# Approximate values from a learned model for known or invented materials

According to ML-r2SCAN, CsLi2BS3 in Pnma has a Debye temperature of the mean phonon frequency of 557 K. At the ML-r2SCAN level, Rh$_2$CrGe in F$\bar{4}$3m, No. 216 shows a Debye temperature of the mean phonon frequency of 337 K. At the ML-r2SCAN level, Rb$_3$NaPt$_2$O$_4$ in P2, No. 3 shows a Debye temperature of the mean phonon frequency of 441 K. At the ML-r2SCAN level, BaZn$_2$(ThO$_3$)$_2$F$_2$ in Cmcm, No. 63 shows a Debye temperature of the mean phonon frequency of 512 K. According to ML-r2SCAN+rVV10, WMo$_3$O$_8$ in P$\bar{6}$m2, No. 187 has a Debye temperature of the mean phonon frequency of 781 K. According to ML-r2SCAN, Pb$_7$CaPd$_2$O$_{12}$ in R32, No. 155 has a Debye temperature of the mean phonon frequency of 503 K. According to ML-r2SCAN, Ca(N$_3$)$_2$ (calcium azide) in C2/c, No. 15 has a Debye temperature of the mean phonon frequency of 1122 K. According to ML-r2SCAN, Sr$_2$LuTiAl$_6$Sn$_3$O$_{18}$ in Pm, No. 6 has a Debye temperature of the mean phonon frequency of 755 K.